Surrogate-model predictions

Task: estimate the ML-r2SCAN+rVV10 result for R-3m HgIn(01-12) on Fm-3m BaO(100) (remark: this method failed a lab check: work of separation).
Answer: work of separation 0.76 J/m²

Task: estimate the ML-r2SCAN+rVV10 result for the tetragonal HfO2(001)/cubic LiZnN(100) interface.
Answer: work of separation 0.92 J/m²

Task: estimate the ML-r2SCAN+rVV10 result for the cubic LaNi2(111)/cubic Ti3AlC(111) interface.
Answer: work of separation 2.99 J/m²

Q: What does ML-r2SCAN+rVV10 give for the cubic Cu(110)/tetragonal Sn(101) interface?
A: The work of separation is 2.22 J/m².

Q: What does ML-r2SCAN+rVV10 give for Pm-3m LaCd(110) on P-3m1 Ho2O2Se(01-11) (remark: this method failed a lab check: work of separation)?
A: The work of separation is 1.5 J/m².

Q: What does ML-r2SCAN+rVV10 give for Pt(111) on LiTaO3(10−10) (lithium niobate structure) (remark: this method failed a lab check: a work of adhesion's change between two substrates)?
A: The work of separation is 1.17 J/m².

Q: What does ML-r2SCAN+rVV10 give for R-3m NaTmS2(10-14) on F-43m ZnSe(110)?
A: The work of separation is 0.53 J/m².

Q: What does ML-r2SCAN+rVV10 give for the monoclinic ZrS3(001)/rhombohedral KNdS2(10-14) interface?
A: The work of separation is 0.34 J/m².

Q: What does ML-r2SCAN+rVV10 give for the tetragonal CuInS2(110)/orthorhombic CaSnO3(001) interface?
A: The work of separation is 1.23 J/m².

Q: What does ML-r2SCAN+rVV10 give for the hexagonal Na3Sb(0001)/hexagonal Sc2O2S(0001) interface?
A: The work of separation is 0.46 J/m².

Q: What does ML-r2SCAN+rVV10 give for the cubic Au(111)/cubic ThO2(111) interface (remark: this method failed a lab check: work of separation)?
A: The work of separation is 0.85 J/m².

Q: What does ML-r2SCAN+rVV10 give for Fm-3m YSe(100) on P6322 Ni3N(10-11)?
A: The work of separation is 2.46 J/m².

Q: What does ML-r2SCAN+rVV10 give for C2/m Ga4GeO8(001) on Pnnm CaCl2(010)?
A: The work of separation is 0.66 J/m².

Task: estimate the ML-r2SCAN+rVV10 result for P63/mmc Ti2InN(0001) on P21/m ZrTe3(001).
Answer: work of separation 2.42 J/m²

Q: What does ML-r2SCAN+rVV10 give for the hexagonal Zr(10-11)/cubic Pd(111) interface?
A: The work of separation is 5.17 J/m².

Q: What does ML-r2SCAN+rVV10 give for the tetragonal In(110)/hexagonal GaN(0001)A interface (remark: this method failed a lab check: work of separation)?
A: The work of separation is 2.3 J/m².